Predictions of a model fitted to DFT for materials that may not exist (not simulated directly):

| formula | space group | theory | remark | result |
|---|---|---|---|---|
| CaMn$_{3}$Cr$_{5}$Sn$_{2}$S$_{16}$ | P$\bar{3}$m1, trigonal | ML-DFT (r2SCAN) | without LO-TO splitting | top optical phonon 363 cm-1 |
| Ra$_{2}$Zn(PO$_{4}$)$_{2}$ | P$\bar{1}$, triclinic | ML-r2SCAN+U | - | mean electron mass 0.47 m_e |
| α-cristobalite-structured SiO$_{2}$(001) covered by Pt(001) | - | ML-r2SCAN+rVV10 | this method failed a lab check | work of separation 1.74 J/m² |
| BaNb$_{2}$InGaO$_{9}$ | P$\bar{1}$, triclinic | ML-DFT (r2SCAN) | without LO-TO splitting | top optical phonon 880 cm-1 |